Machine-learning estimates, not calculations

Crystal; Symmetry; Case; Functional; Remark; E(0/-1) − E_VBM [eV]
HfO2; Pca21; Sr_Hf-Cr_i complex; ML-predicted HSE06; shallow levels aren't counted; 3.43